Surrogate-model predictions

We ran estimated HSE06 on substitutional C on the S site in the first coordination shell of Sc at a site normally held by Mo in bulk 2H-MoS2 and found that its binding energy (positive if they attract) (C_S(0) + Sc_Mo(-1) + h⁺ → C_S–Sc_Mo(0)) is 0.67 eV. When F substituting for O with substitutional B on the Hf site as its nearest neighbour in monoclinic HfO2 is calculated with ML-HSE06 (remark: shallow levels aren't counted), the thermodynamic -1/-2 level above the valence band is 5.17 eV. We ran surrogate HSE06 on the Mg_In-N_i complex in zinc-blende InP and found that its binding energy (positive if they attract) (Fermi level at the valence band's top) is 0.89 eV. We ran surrogate r2SCAN on Ta_int, q = +3 in ZrO2 (P21/c) (monoclinic) and found that its energy barrier for diffusion (excluding formation) is 2.5 eV. When manganese substituting for silicon next to substitutional scandium on the carbon sublattice in 4H-SiC is calculated with ML-predicted HSE06 (remark: shallow levels aren't counted), the ε(+3/+2) referenced to the valence band edge is 0.08 eV. We ran surrogate HSE06 on interstitial Na in the first coordination shell of C occupying one N site in h-BN (P63/mmc) and found that its binding energy (positive if they attract) (between neutral defects) is 4.31 eV. We ran estimated HSE06 on the Ti_W-V_W complex in 2H-WSe2 (remark: shallow levels aren't counted) and found that its (0/-1) level measured from the valence band maximum is 0.2 eV. We ran surrogate HSE06 on P in place of one O atom beside Mo at a Ti site in rutile TiO2 (P42/mnm) (remark: shallow levels aren't counted) and found that its +7/+1 ionization level above the VBM is 1.9 eV.